Estimated by a model fitted to DFT

According to surrogate r²SCAN+rVV10, fcc Pb(100) on hexagonal Mg(101̄0) has an interfacial work of separation of 1.08 J/m^2.
At the surrogate r²SCAN+rVV10 level, R-3m PdCoO2(0001) on Fm-3m NiSi2(111) shows an interfacial work of separation of 4.9 J/m^2.
According to surrogate r²SCAN+rVV10, orthorhombic CaTiO₃(001) on cubic GaP(110) has an interfacial work of separation of 1.23 J/m^2.
At the surrogate r²SCAN+rVV10 level, tetragonal V₃B₂(201) on hexagonal NbN(101̄0) shows an interfacial work of separation of 3.81 J/m^2.